# Machine-learning estimates for real and hypothetical materials (not calculations)

Sc3Cu2Ag in P4/mmm, #123; ML-DFT (r2SCAN); ε2^inter(0.75 eV): 26
Y3Ga3PdPt2 in P-62m; ML-DFT (r2SCAN); ε2^inter(0.75 eV): 28
PtBe12 in I4/mmm, #139; ML-DFT (r2SCAN); ε2^inter(0.75 eV): 28
CaAuGa4 in Immm; ML-DFT (r2SCAN); ε2^inter(0.75 eV): 49
VNi2Ir in Pmn2_1, #31; ML-DFT (r2SCAN); ε2^inter(0.75 eV): 61
TaZn3NiAg in P6_3/mmc, #194; ML-DFT (r2SCAN); ε2^inter(0.75 eV): 49
MgRuSi2 in P2_1/m, #11; ML-DFT (r2SCAN); ε2^inter(0.75 eV): 18
Au2CuIn in Pmmn, #59; ML-DFT (r2SCAN); ε2^inter(0.75 eV): 27
Zn2MnFe3 in R-3m; ML-DFT (r2SCAN); ε2^inter(0.75 eV): 42
La3ScN4 in Cmmm, #65; ML-DFT (r2SCAN); ε2^inter(0.75 eV): 4.3
Ho7Co6Ni23 in P-3m1, #164; ML-DFT (r2SCAN); ε2^inter(0.75 eV): 65
PtHfMn4 in C2/m; ML-DFT (r2SCAN); ε2^inter(0.75 eV): 40